non-crystalline SiAlLaOxNy (Si:Al:La = 52:28:20, O:N = 61:39)
functional: ML-r²SCAN
remark: a learned potential made the glass
formation energy per atom (ΔE_f): -2.38 eV per atom

non-crystalline Ge₁₈S₆₅Sb₇Se₁₀
functional: ML-r2SCAN+D3
remark: a learned potential made the glass
formation energy per atom (ΔE_f): -0.15 eV per atom

amorphous La50Mg32Al18 oxide
functional: ML-r²SCAN
remark: a learned potential made the glass
formation energy per atom (ΔE_f): -3.24 eV per atom

amorphous Sb23P52Se25
functional: ML-r2SCAN+D3
remark: a learned potential made the glass
formation energy per atom (ΔE_f): 0.00 eV per atom

non-crystalline Si₀.₇₄Al₀.₁₃La₀.₁₃O₁.₈₇
functional: ML-r²SCAN
remark: a learned potential made the glass
formation energy per atom (ΔE_f): -3.05 eV per atom

non-crystalline Te₀.₆₄Y₀.₂₉Sc₀.₀₇O₁.₈₂
functional: ML-r²SCAN
remark: a learned potential made the glass
formation energy per atom (ΔE_f): -2.12 eV per atom

non-crystalline Y₀.₅₈Mg₀.₂₂Si₀.₁₃Ti₀.₀₇O₁.₄₉
functional: ML-r²SCAN
remark: a learned potential made the glass
formation energy per atom (ΔE_f): -3.42 eV per atom

non-crystalline Ga₃₅Sb₂₃Se₄₂
functional: ML-r2SCAN+D3
remark: a learned potential made the glass
formation energy per atom (ΔE_f): -0.38 eV per atom